## Bi2Sr3O6 in R-3
ML-PBE0 results
remark: without LO-TO splitting
top zone-centre optical mode: 635 1/cm

## Pnma Sr3GeO(100) on R-3m Sr3V2O8(0001)
ML-r²SCAN+rVV10 results
remark: this method failed a lab check
interfacial work of separation: 1.24 J m⁻²